Estimated by a model fitted to DFT

crystal & theory & remark & work of separation [J/m²] \\
\hline
cubic NaCl(100) on top of α-Mg3Sb2(0001) & ML-predicted r2SCAN+rVV10 & - & 0.5 \\
hexagonal Be(10-11) on top of tetragonal Bi2O2Se(101) & ML-predicted r2SCAN+rVV10 & this method failed a lab check: work of separation & 0.8 \\
Cmcm ZrSi2(001) on P6/mmm BaAg5(11-21) & ML-predicted r2SCAN+rVV10 & - & 1.7 \\
Pbcn W2C(101) on P4/mbm Hf3Si2(100) & ML-predicted r2SCAN+rVV10 & - & 4.8 \\
trigonal CaI2(0001) on top of cubic MgSe(100) & ML-predicted r2SCAN+rVV10 & - & 0.2 \\
hexagonal Sr(0001) on top of C49 ZrSi2(021) & ML-predicted r2SCAN+rVV10 & - & 2 \\
orthorhombic InS(010) on top of rhombohedral RbDyS2(0001) & ML-predicted r2SCAN+rVV10 & - & 0.3 \\
cubic Ni3Ge(111) on top of cubic InAs(111)A & ML-predicted r2SCAN+rVV10 & this method failed a lab check: work of separation & 1.7 \\
hexagonal Mg(0001) on top of tetragonal SnO(001) & ML-predicted r2SCAN+rVV10 & this method failed a lab check: work of separation & 0.4 \\
Cu3Au-type PaIr3(110) on top of orthorhombic SrHfO3(010) & ML-predicted r2SCAN+rVV10 & this method failed a lab check: work of separation & 2.3 \\
Im-3m Li(110) on P63/mmc Zr(0001) & ML-predicted r2SCAN+rVV10 & - & 2 \\
Co(0001) on ZrSi(111) (FeB structure) & ML-predicted r2SCAN+rVV10 & this method has passed no lab check, and failed one on pairs that react & 3.5 \\
trigonal ZrTe2(0001) on top of L12 VIr3(111) & ML-predicted r2SCAN+rVV10 & - & 1.3 \\
TiSi2(001) [Cmcm] on top of orthorhombic AlInN2(010) [wurtzite (10-10)] & ML-predicted r2SCAN+rVV10 & this method failed a lab check: work of separation & 2.1 \\
trigonal Sb2Te(0001) on top of antifluorite Rh2P(111) & ML-predicted r2SCAN+rVV10 & - & 1.5 \\
fcc Cu(110) on top of orthorhombic Ni3B(010) & ML-predicted r2SCAN+rVV10 & - & 4.2 \\